# Predictions of a model fitted to DFT for materials that may not exist (not simulated directly)

ML-r2SCAN meta-GGA gives the (10-1) surface of C5H6N4OS (C2/c) (from the bulk band edges) an ionization energy of 5.78 eV.

ML-r2SCAN+rVV10 predicts that a Rb2O(111)/SiC(110) (F-43m) junction, coincidence cell 2 (remark: this method failed a lab check) has a work of separation of 0.57 J/m².

ML-r2SCAN meta-GGA predicts that La3TaAl6Cu2Ru4 (P2) has a shear modulus of 42.2 GPa.

ML-r2SCAN meta-GGA predicts that the (3-2-12) surface of Li3Ti4NbO12 (R3) has an ionization energy of 7.30 eV.

ML-GGA-PBEsol gives Cu(NO3)2 (P-1) a predicted band gap of 0.65 eV.

ML-r2SCAN+rVV10 predicts that Re(0001) on LiYF4(112) (scheelite structure) (remark: this method failed a lab check) has a work of separation of 0.60 J/m².

ML-r2SCAN+U+rVV10 gives a (010) slab of MoB2O6 (P2/c) an ionization energy of 8.35 eV.

ML-r2SCAN+rVV10 gives R-3m Bi2Te2S(0001) on P63/mmc Hf(0001) (remark: this method failed a lab check) a work of separation of 2.02 J/m².

ML-HSE06 hybrid DFT predicts that Y2Er2TeSe5 (P4bm) (remark: 4f levels left out) has a predicted band gap of 1.17 eV.

ML-r2SCAN, quasi-harmonic to first order gives SrIn2O4 (Pnma) a mean linear thermal expansion at 300 K by r2SCAN of 9.3 10⁻⁶/K.

ML-r2SCAN meta-GGA predicts that NaTi4Nb3Te7C13 (P-4m2) has a bulk modulus of 56 GPa.

ML-r2SCAN+U gives Tl2MgCoF6 (P21/c) a hole mass of 8.8 m_e.

ML-r2SCAN meta-GGA predicts that a neutral vacant In site (Vac_In) in La3InO6 (Ia-3) (In-rich growth conditions) has a formation energy of 7.81 eV.

ML-r2SCAN+rVV10 with HSE06 band edges gives Fd-3m MgIn2S4(100) on I4/mmm La2O2Te(102), fit 2 a valence offset (film less substrate) of -2.03 eV.

ML-r2SCAN+rVV10 gives Li3BiSb2Te6 (C2/m) a mean electron effective mass of 0.221 m_e.

ML-r2SCAN meta-GGA gives amorphous Te71Bi18Hf7Zr4 oxide (remark: a learned potential made the glass) a static dielectric constant of 21.8.